# Properties predicted by machine learning for real and hypothetical materials (not simulated directly)

Hf$_2$Y$_3$CsO$_9$ in R$\bar{3}$m, (11$\bar{2}$0) surface plane, from the bulk band edges by ML-hybrid DFT (HSE06) => ionization energy 5.71 eV
CdBe4Te5 in I-4m2, (100) surface, from the bulk band edges by ML-hybrid DFT (HSE06) => ionization energy 5.38 eV
RuK$_2$O$_3$ in P6$_3$/m, (21$\bar{3}$1) surface plane, from the bulk band edges by ML-DFT (r2SCAN) => ionization energy 3.70 eV
Mg$_3$SrO$_4$ in Pm$\bar{3}$n, (100) surface plane, from the bulk band edges by ML-hybrid DFT (HSE06) => ionization energy 4.58 eV
Si2B11P in Cmc21, (010) surface, from the bulk band edges by ML-r2SCAN+rVV10 => ionization energy 5.99 eV
CrSbO2F2 in C2/c, (301) surface, from the bulk band edges by ML-r2SCAN+U => ionization energy 6.31 eV
CuY$_3$F$_{11}$ in I$\bar{4}$m2, (100) surface plane, from the bulk band edges by ML-r2SCAN+U => ionization energy 8.64 eV
TaAsO4 in P21/m, (010) surface, from the bulk band edges by ML-hybrid DFT (HSE06) => ionization energy 7.74 eV
Al$_4$CS$_4$ in Cmc2$_1$, (100) surface plane, from the bulk band edges by ML-DFT (r2SCAN) => ionization energy 6.66 eV
SnCaS$_3$ in Pnma, (201) surface plane, from the bulk band edges by ML-hybrid DFT (HSE06) => ionization energy 6.57 eV
Cr$_7$PrBa$_8$F$_{40}$ in P1, (001) surface plane, from the bulk band edges by ML-r2SCAN+U (remark: 4f levels left out) => ionization energy 6.11 eV
C15H19ClN2OS in P-1, (100) surface, from the bulk band edges by ML-DFT (r2SCAN) => ionization energy 5.33 eV
NaSiSeS in C2/c, (010) surface, from the bulk band edges by ML-hybrid DFT (HSE06) => ionization energy 5.52 eV
CuCaGe$_4$O$_{10}$ in P4/ncc, (102) surface plane, from the bulk band edges by ML-hybrid DFT (HSE06) => ionization energy 7.98 eV
Be2ThGeN4 in I-42m, (102) surface, from the bulk band edges by ML-DFT (r2SCAN) => ionization energy 4.75 eV
Be8BCl3F16 in P2, (101) surface, from the bulk band edges by ML-DFT (r2SCAN) => ionization energy 8.62 eV